Task: estimate the ML-r2SCAN+rVV10 result for Os(0001) bonded to YOF(0001) (remark: this method failed a lab check).
Answer: W_adh (upper limit 2 × metal surface energy) 0.56 J/m²

Task: estimate the ML-r²SCAN result for SrNiSi2 (Cmcm).
Answer: optical reflectivity R at 633 nm 43.9 %